Surrogate-model predictions for known or invented materials (not simulated directly):

Formula  Space group  System  Theory  Remark  Result
Lu6Si4O17  P2/c, #13  -  ML-HSE06  -  predicted E_gap 6.20 eV
Ga3Si  P-4m2, #115  Ga(i) diffusion, path: the easiest  ML-r²SCAN on a learned potential's paths  -  activation energy for migration 0.24 eV
BaLaNb2O3N3  Pmc2_1, #26  -  ML-r2SCAN  without LO-TO splitting  maximum zone-center phonon frequency (no LO-TO splitting) 915 cm^-1
MgMn4ZnPd3O14  P3  -  ML-r²SCAN+U  -  shear modulus μ 76 GPa
In7BAs2N6  P-62m, #189  300 K  ML-r2SCAN  -  κ_L (isotopically pure) 13.7 W/m-K
WC/InGaP2(001)  -  -  ML-r2SCAN  -  interfacial energy per unit area (γ_int) 2.15 J m⁻²
ordered Ba2.25Sr0.75Ga8  F-43m, #216  -  ML-r2SCAN  -  ħω_p 2.33 eV
amorphous As12S76Se12  -  -  ML-r²SCAN+D3  a learned potential made the glass  ΔE_form 0.03 eV/atom